Estimates, from a fitted model

Columns: ML-estimated band-gap energy [eV]; ML-estimated thermal conductivity [W/(m K)]; ML-estimated incompressibility [GPa]; ML-estimated static dielectric constant ε(0)
NbSeClO2, 1.90 1.89 34.8 14.3
Na0.16Cs1.84HgCl4, 3.93 0.437 12.2 7.6
SnZr0.16Ti0.84Se3, 0.69 0.82 31.7 51
HoTeO3F, 4.16 1.52 62 10.9
Pb2.6Sn0.4O4, 2.51 1.10 44.0 25.9
Tl0.9In0.8Sn0.2Se2 (#140), 1.64 0.402 24.8 27.7
Li3NbS4, 3.12 2.50 22.5 7.4
Cu1.96Zn0.99Ge0.28Si0.74Se2S2, 2.25 1.59 80 9.6
Sn3S4Cl, 1.42 0.93 31.3 23.8
MgNb2Rh2Br6O6, 1.57 2.25 30.0 8.3
LaBeAsO (#129), 1.65 4.99 91 20.8
Rb0.3Cs0.7PbI3, 1.92 0.239 11.6 16.5
Lu(InTe2)3, 0.85 0.70 27.3 17.2
Fe0.8Au0.2I2, 2.74 1.09 17.0 7.2
TlBiS3, 1.06 0.68 32.7 50
NaInS1.9Se0.1, 2.85 1.48 46.9 15.4
Sn0.8Ge0.2Se, 0.90 0.83 34.3 33.0
Hf0.8Ti1.2O4 (#60), 3.52 3.44 169 37.1
Li2HoAsSe5, 1.48 0.99 34.7 15.5
LiBiSe2, 0.21 0.81 40.4 85
NbInS4 (#82), 2.05 1.71 28.5 12.3
Cs3Ta2PS11, 2.24 0.73 16.4 8.7
In0.6Ga0.4P, 1.84 14.1 76 12.1
Bi3BSe3O3, 1.10 0.90 59 72